Estimates, from a fitted model

# ML-estimated formation enthalpy [eV/atom]
Fe3Yb2Eu3O12: -2.91
Ag9Mn4Sr2P7: -0.34
FCrGa: -1.36
K2NaLuI6: -1.61
Eu2Ge3As2Cl2O11: -2.18
FeS1.28Se0.05: -0.55
Mn5P2O10: -2.39
Ca4Na6SeO10: -2.32
Cu4GdB3S10: -0.68
LaO2: -3.27
CsTe2Yb: -1.51
Rb3ScF6: -3.55
InNaS6Te2: -0.40
ScC2: -0.29
W2HfS6: -1.07
LuS2: -1.87
Ge0.9C0.1O2: -1.89
BiSr3Cs2NaCl12: -2.22
La3GaCu5: -0.28
I3Se: 0.00
TbNaRb4Cl8: -2.37
LaGe13: -0.10
Cu1.764Na0.196S: -0.36
H8RhO8: -0.75